According to ML-r2SCAN, an amorphous SiO2–HfO2 dielectric stack incorporating a layer of C–Dy–O with cation fractions of 50% C and 50% Dy (remark: a learned potential made the glass; this method failed a lab check; the HfO2 is largely crystalline) has a threshold shift of -0.40 V.

At the ML-r2SCAN level, an amorphous SiO2/HfO2 stack with a layer of niobium oxide at a cation areal density of 3.6×10¹⁴ cm⁻² (remark: a learned potential made the glass; this method failed a lab check; the HfO2 is largely crystalline) shows a threshold shift of -0.24 V.

At the ML-r2SCAN level, an amorphous SiO2–HfO2 dielectric stack incorporating a layer of La–Mo–O with cation fractions of 50% La and 50% Mo (remark: a learned potential made the glass; this method failed a lab check; the HfO2 is largely crystalline) shows a threshold shift of -0.44 V.

According to ML-r2SCAN, an amorphous SiO2–HfO2 dielectric stack incorporating a layer of Ba–Sn–O with cation fractions of 75% Ba and 25% Sn (remark: a learned potential made the glass; this method failed a lab check; the HfO2 is largely crystalline) has a threshold shift of -1.10 V.

At the ML-r2SCAN level, an amorphous SiO2–HfO2 dielectric stack incorporating a layer of Mo–Mg–O with cation fractions of 50% Mo and 50% Mg (remark: a learned potential made the glass; this method failed a lab check; the HfO2 is largely crystalline) shows a threshold shift of -0.24 V.

At the ML-r2SCAN level, an amorphous SiO2–HfO2 dielectric stack incorporating a layer of Ge–Bi–O with cation fractions of 75% Ge and 25% Bi (remark: a learned potential made the glass; this method failed a lab check; the HfO2 is largely crystalline) shows a threshold shift of -0.36 V.

According to ML-r2SCAN, an amorphous SiO2–HfO2 dielectric stack incorporating a layer of In–Te–O with cation fractions of 75% In and 25% Te (remark: a learned potential made the glass; this method failed a lab check; the HfO2 is largely crystalline) has a threshold shift of -0.25 V.

At the ML-r2SCAN level, amorphous SiO2/HfO2 with an oxide layer of 75% Ga and 25% Be (remark: a learned potential made the glass; this method failed a lab check; the HfO2 is largely crystalline) shows a threshold shift of 0.13 V.

At the ML-r2SCAN level, amorphous SiO2/HfO2 with an oxide layer of 50% W and 50% Ta (remark: a learned potential made the glass; this method failed a lab check; the HfO2 is largely crystalline) shows a threshold shift of -0.22 V.

At the ML-r2SCAN level, an amorphous SiO2/HfO2 stack with a layer of polonium oxide at a cation areal density of 10.9×10¹⁴ cm⁻² (remark: a learned potential made the glass; this method failed a lab check; the HfO2 is largely crystalline) shows a threshold shift of -0.84 V.

According to ML-r2SCAN, amorphous SiO2/HfO2 with an oxide layer of 50% Dy and 50% Ho (remark: a learned potential made the glass; this method failed a lab check; the HfO2 is largely crystalline) has a threshold shift of -0.36 V.

According to ML-r2SCAN, amorphous SiO2/HfO2 with an oxide layer of 50% Ho and 50% W (remark: a learned potential made the glass; this method failed a lab check; the HfO2 is largely crystalline) has a threshold shift of -0.19 V.